crystalline IrTa on amorphous Al2O3
functional: ML-r2SCAN
remark: a learned potential made the glass; this method failed a lab check
effective workfunction Φ_eff: 4.39 eV

InN/Al0.5625Ga0.4375N on GaN(0001)
functional: ML-HSE06 + SOC
remark: this method failed a lab check
VBO (InN − Al0.5625Ga0.4375N): 1.15 eV

Nb4CP2(103) slab (I4/mmm, tetragonal)
functional: ML-PBEsol
surface energy: 1.96 J m-2

GaSb/Ga0.9375In0.0625Sb on a (001) InAs substrate
functional: ML-HSE06 + SOC
remark: this method failed a lab check
CBO (In0.0625Ga0.9375Sb − GaSb): -0.06 eV

amorphous SiO2/HfO2 with an oxide layer of 75% B and 25% Na
functional: ML-r2SCAN
remark: a learned potential made the glass; this method failed a lab check; the HfO2 is largely crystalline
threshold-voltage change (ΔVTH): -0.791 V

Sr3Fe3TaZr2O14 (P321), (10-10) surface
functional: ML-r2SCAN+U+rVV10
valence band maximum below the vacuum level: 6.00 eV

Al0.875In0.125N/In0.25Al0.4375Ga0.3125N on a (0001) GaN substrate
functional: ML-HSE06 + SOC
remark: this method failed a lab check
CBO (In0.25Al0.4375Ga0.3125N − In0.125Al0.875N): -0.86 eV

ordered Rb2Hf0.5Zr0.5F6 (Cc, monoclinic)
functional: ML-r2SCAN and HSE06
static εr: 7.8

1L-GaS on a TiSe2 electrode
functional: ML-r2SCAN+rVV10 with HSE06 band edges
remark: this method failed a lab check
n-type Schottky barrier height: 1.86 eV

RbCuMo3O10 (P-1, triclinic)
functional: ML-r2SCAN+U
compression modulus: 36.1 GPa

amorphous SiO2/HfO2 with an oxide layer of 50% Li and 50% Sc
functional: ML-r2SCAN
remark: a learned potential made the glass; this method failed a lab check; the HfO2 is largely crystalline
threshold-voltage change (ΔVTH): -0.590 V

CaCl2(010)/PbTi3O7(001) interface
functional: ML-r2SCAN+rVV10 with HSE06 band edges
VBO (CaCl2 − PbTi3O7): -0.63 eV

Sn0.125Ge0.875/Ge0.71875Si0.28125 on a (001) Si0.5Ge0.5 substrate
functional: ML-HSE06 + SOC
remark: this method failed a lab check
CBO (Si0.28125Ge0.71875 − Ge0.875Sn0.125): 0.03 eV

AgBeAlO3 (P3m1, trigonal)
functional: ML-r2SCAN
remark: without LO-TO splitting
top zone-centre optical mode: 861 cm^-1

MnCdGaB2TeS4 (R3m, rhombohedral)
functional: ML-r2SCAN+rVV10 and PBEsol+U
static εr: 10.4

K(110) bonded to W2C(101)
functional: ML-r2SCAN+rVV10
remark: this method failed a lab check
ideal work of separation: 1.20 J m-2

BaS2 (C2/c), F on S's site, in the growth that favours it most
functional: ML-r2SCAN+rVV10 with HSE06 band edges
remark: further charges may be stable
defect formation energy with EF halfway between the VBM and CBM: 1.42 eV

Heusler Au2ScAl
functional: ML-r2SCAN
ħω_p: 6.36 eV

amorphous Sc0.9Si0.1O1.55 on GaAs
functional: ML-r2SCAN with hybrid band edges
remark: a learned potential made the glass; this method failed a lab check
CBO (Sc0.9Si0.1O1.55 − GaAs): 2.18 eV

face-centered cubic Rh, Pd in dilute solid solution
functional: ML-r2SCAN
solution energy relative to the elemental solute: 0.32 eV

fcc Al, O in dilute solid solution
functional: ML-r2SCAN
solution energy relative to the elemental solute: -2.05 eV

Re4CrIr3Ge8 (P4/mmm, tetragonal)
functional: ML-PBEsol
compression modulus: 215 GPa

Ga3O3N (P63/m)
functional: ML-r2SCAN, quasi-harmonic to first order
αV/3 at 300 K (r2SCAN): 2.1 ppm/°C

MgAl2C2(0001) slab (P-3m1, trigonal)
functional: an ML model of the study of adsorption in HSE06 (starting from r2SCAN's structures)
E_ads of CO (HSE06): -0.89 eV